{"formula": "In3B27Rh2W3", "sg": "P3121", "xc": "ML-r²SCAN", "volume-specific absorption cross-section σ_abs/V of a small sphere in H₂O (400–700 nm) [μm²/μm³]": 11.8}
{"formula": "Hf₂Co₃B₂", "sg": "Cmmm, orthorhombic", "xc": "ML-r²SCAN", "volume-specific absorption cross-section σ_abs/V of a small sphere in H₂O (400–700 nm) [μm²/μm³]": 12.2}
{"formula": "HfTi₂H₄", "sg": "Fd3̄m, cubic", "xc": "ML-r²SCAN", "volume-specific absorption cross-section σ_abs/V of a small sphere in H₂O (400–700 nm) [μm²/μm³]": 17.9}
{"formula": "La₆Si₁₅Bi₅Pd₄Rh₂₀", "sg": "P3m1, trigonal", "xc": "ML-r²SCAN", "volume-specific absorption cross-section σ_abs/V of a small sphere in H₂O (400–700 nm) [μm²/μm³]": 15.0}
{"formula": "Ca3Ag8Bi", "sg": "R3m", "xc": "ML-r²SCAN", "volume-specific absorption cross-section σ_abs/V of a small sphere in H₂O (400–700 nm) [μm²/μm³]": 25.0}
{"formula": "Zr₂Se₃", "sg": "C2/c, monoclinic", "xc": "ML-r²SCAN+rVV10", "volume-specific absorption cross-section σ_abs/V of a small sphere in H₂O (400–700 nm) [μm²/μm³]": 16.0}
{"formula": "La₃CaSi₈", "sg": "R32, rhombohedral", "xc": "ML-r²SCAN", "volume-specific absorption cross-section σ_abs/V of a small sphere in H₂O (400–700 nm) [μm²/μm³]": 14.2}
{"formula": "Ti₆P₂TeS₃", "sg": "C2/m, monoclinic", "xc": "ML-r²SCAN", "volume-specific absorption cross-section σ_abs/V of a small sphere in H₂O (400–700 nm) [μm²/μm³]": 20.3}
{"formula": "Y₂NiGe₃Si₄", "sg": "P4̄m2, tetragonal", "xc": "ML-r²SCAN", "volume-specific absorption cross-section σ_abs/V of a small sphere in H₂O (400–700 nm) [μm²/μm³]": 12.1}
{"formula": "CaYRh2In4", "sg": "Amm2", "xc": "ML-r²SCAN", "volume-specific absorption cross-section σ_abs/V of a small sphere in H₂O (400–700 nm) [μm²/μm³]": 17.6}
{"formula": "HfNbNi₂", "sg": "R3̄m, rhombohedral", "xc": "ML-r²SCAN", "volume-specific absorption cross-section σ_abs/V of a small sphere in H₂O (400–700 nm) [μm²/μm³]": 12.7}
{"formula": "Tb₃Ni₂PtIn₃", "sg": "P6̄2m, hexagonal", "xc": "ML-r²SCAN", "volume-specific absorption cross-section σ_abs/V of a small sphere in H₂O (400–700 nm) [μm²/μm³]": 15.2}
{"formula": "Pd5Au7", "sg": "P2/m", "xc": "ML-r²SCAN", "volume-specific absorption cross-section σ_abs/V of a small sphere in H₂O (400–700 nm) [μm²/μm³]": 20.4}
{"formula": "Ru₂CuSn", "sg": "Fm3̄m, cubic", "xc": "ML-r²SCAN", "volume-specific absorption cross-section σ_abs/V of a small sphere in H₂O (400–700 nm) [μm²/μm³]": 17.3}
{"formula": "Mg₁₂Ge₆Ga", "sg": "R3̄, rhombohedral", "xc": "ML-r²SCAN", "volume-specific absorption cross-section σ_abs/V of a small sphere in H₂O (400–700 nm) [μm²/μm³]": 8.08}
{"formula": "Mg7Sc7Cu3NiPd7Au11", "sg": "R3m", "xc": "ML-r²SCAN", "volume-specific absorption cross-section σ_abs/V of a small sphere in H₂O (400–700 nm) [μm²/μm³]": 24.0}
{"formula": "NbCoSi₂", "sg": "P4/mmm, tetragonal", "xc": "ML-r²SCAN", "volume-specific absorption cross-section σ_abs/V of a small sphere in H₂O (400–700 nm) [μm²/μm³]": 12.2}
{"formula": "Zr₂CoAu", "sg": "P4/mmm, tetragonal", "xc": "ML-r²SCAN", "volume-specific absorption cross-section σ_abs/V of a small sphere in H₂O (400–700 nm) [μm²/μm³]": 17.3}
{"formula": "Y₆Mg₂Mn", "sg": "P3̄, trigonal", "xc": "ML-r²SCAN", "volume-specific absorption cross-section σ_abs/V of a small sphere in H₂O (400–700 nm) [μm²/μm³]": 24.8}
{"formula": "Y2RhCu2", "sg": "P3m1", "xc": "ML-r²SCAN", "volume-specific absorption cross-section σ_abs/V of a small sphere in H₂O (400–700 nm) [μm²/μm³]": 18.3}
{"formula": "YAg₆B₂Pd₆W₂", "sg": "F4̄3m, cubic", "xc": "ML-r²SCAN", "volume-specific absorption cross-section σ_abs/V of a small sphere in H₂O (400–700 nm) [μm²/μm³]": 16.0}
{"formula": "MnInPd", "sg": "P4₃32, cubic", "xc": "ML-r²SCAN", "volume-specific absorption cross-section σ_abs/V of a small sphere in H₂O (400–700 nm) [μm²/μm³]": 18.3}
{"formula": "Sc₆Zr₂HC₆O", "sg": "Fm3̄m, cubic", "xc": "ML-r²SCAN", "volume-specific absorption cross-section σ_abs/V of a small sphere in H₂O (400–700 nm) [μm²/μm³]": 15.7}
{"formula": "Pt5InAl4", "sg": "P4/mmm", "xc": "ML-r²SCAN", "volume-specific absorption cross-section σ_abs/V of a small sphere in H₂O (400–700 nm) [μm²/μm³]": 21.8}
{"formula": "Tc₃Si", "sg": "Immm, orthorhombic", "xc": "ML-r²SCAN", "volume-specific absorption cross-section σ_abs/V of a small sphere in H₂O (400–700 nm) [μm²/μm³]": 7.79}
{"formula": "Hf₂Ga₄PtRh", "sg": "Immm, orthorhombic", "xc": "ML-r²SCAN", "volume-specific absorption cross-section σ_abs/V of a small sphere in H₂O (400–700 nm) [μm²/μm³]": 12.3}
{"formula": "Y3RhAl3Ge2", "sg": "P-62m", "xc": "ML-r²SCAN", "volume-specific absorption cross-section σ_abs/V of a small sphere in H₂O (400–700 nm) [μm²/μm³]": 9.8}
{"formula": "BaSnCu", "sg": "P6₃/mmc, hexagonal", "xc": "ML-r²SCAN", "volume-specific absorption cross-section σ_abs/V of a small sphere in H₂O (400–700 nm) [μm²/μm³]": 26.5}
{"formula": "Zn₆Cu", "sg": "P4/nbm, tetragonal", "xc": "ML-r²SCAN", "volume-specific absorption cross-section σ_abs/V of a small sphere in H₂O (400–700 nm) [μm²/μm³]": 6.44}
{"formula": "Sc₆HfMg₅", "sg": "C2/m, monoclinic", "xc": "ML-r²SCAN", "volume-specific absorption cross-section σ_abs/V of a small sphere in H₂O (400–700 nm) [μm²/μm³]": 22.0}
{"formula": "Sc₅Pd₄Si₆", "sg": "Immm, orthorhombic", "xc": "ML-r²SCAN", "volume-specific absorption cross-section σ_abs/V of a small sphere in H₂O (400–700 nm) [μm²/μm³]": 12.9}
{"formula": "ThAuAl₂", "sg": "P3m1, trigonal", "xc": "ML-r²SCAN", "volume-specific absorption cross-section σ_abs/V of a small sphere in H₂O (400–700 nm) [μm²/μm³]": 13.0}